Machine-learning estimates for known or invented materials.

With ML-DFT (r2SCAN), we obtain for La<sub>5</sub>Cu<sub>2</sub>O<sub>8</sub> (space group No. 139) a vibrational free energy F<sub>vib</sub> at T = 100 K of 43.2 meV per atom.
With ML-DFT (r2SCAN), we obtain for RbAlSiO<sub>4</sub> (space group No. 33) an energy of cohesion of 5.91 eV atom⁻¹.
With ML-DFT (r2SCAN), we obtain for Cs2(NH3)H2 (space group Cm) a hole density-of-states effective mass of 3.82 m₀.
With ML-r2SCAN+U and HSE06, we obtain for Mg<sub>4</sub>TiGeO<sub>8</sub> (space group No. 216) a longitudinal e<sub>max</sub> of 0.14 C m⁻².
Calculations on LaZrFe6 (space group P4/mmm) with ML-DFT (r2SCAN) yield a stiffness matrix element C<sub>44</sub> of 34.2 GPa.
Calculations on Ge2MnCu (space group R3m) with ML-DFT (r2SCAN) yield a magnetic moment per atom of 0.009 μB/atom.
With ML-DFT (r2SCAN), we obtain for VRhIr<sub>2</sub> (space group No. 63) a width of the energy range where the principal components of Re ε differ in sign of 0.000 eV.
With ML-r2SCAN and r2SCAN+rVV10, we obtain for Sr5OSe4 (space group I4) an optical index n of 2.14.
Calculations on Zn<sub>5</sub>AuIn<sub>2</sub> (space group No. 71) with ML-DFT (r2SCAN) yield a plasmonic quality factor −ε<sub>1</sub>/ε<sub>2</sub> at 633 nm of 1.45.
Calculations on YNiC (space group P42/mmc) with ML-DFT (r2SCAN) yield a reflectance at 633 nm of 46.9 %.
With ML-DFT (r2SCAN), we obtain for Nb<sub>9</sub>O<sub>21</sub>(AsO<sub>4</sub>) (space group No. 82) a slope of E<sub>g</sub> versus pressure of 21 meV/GPa.
Calculations on Ta14NbGa (space group R3m) with ML-DFT (r2SCAN) yield a first (lowest) plasmon energy of 22.4 eV.
Calculations on AcAsS<sub>3</sub> (space group No. 11) with ML-r2SCAN shifted to the HSE06 gap yield a n<sub>∞</sub> of 2.62.
Calculations on Hg2SiSe4 (space group Pc) (at 300 K) with ML-DFT (r2SCAN) yield a four-phonon share of heat-carrying phonon scattering in per cent of 26.5.
With ML-DFT (r2SCAN), we obtain for CaFe2O4-type SrY<sub>2</sub>O<sub>4</sub> a slope of E<sub>g</sub> versus pressure of -4 meV/GPa.
With ML-DFT (r2SCAN), we obtain for V2Rh3Pd (space group Cmmm) a resistivity scaling figure of merit ρλ for the best axis of 9.7 ×10⁻¹⁶ Ω m².